Machine-learning estimates, not calculations

## cubic TaN(100)/orthorhombic Cr3C2(001) interface
estimated r²SCAN+rVV10 results
work of separation: 3.6 J/m²

## cubic MgAg(110)/tetragonal Cu2S(101) interface
estimated r²SCAN+rVV10 results
remark: this method failed a lab check: work of separation
work of separation: 1.2 J/m²

## CrB-type TaB(010)/hexagonal La10Si8O3(10-10) interface
estimated r²SCAN+rVV10 results
work of separation: 3.4 J/m²

## cubic Ge(110)/cubic BaO(100) interface
estimated r²SCAN+rVV10 results
work of separation: 0.7 J/m²

## cubic V3Ge(100)/orthorhombic Si2CN4(100) interface
estimated r²SCAN+rVV10 results
remark: this method failed a lab check: work of separation
work of separation: 2.2 J/m²

## P212121 ZnO2H2(001) on R32 Ga7Te10(01-12)
estimated r²SCAN+rVV10 results
work of separation: 0.7 J/m²

## tetragonal Hf5Te4(110)/monoclinic ScTaO4(110) interface
estimated r²SCAN+rVV10 results
remark: this method failed a lab check: work of separation
work of separation: 1 J/m²

## tetragonal VNi3(112)/monoclinic HfO2(10-1) interface
estimated r²SCAN+rVV10 results
remark: this method failed a lab check: work of separation
work of separation: 2.1 J/m²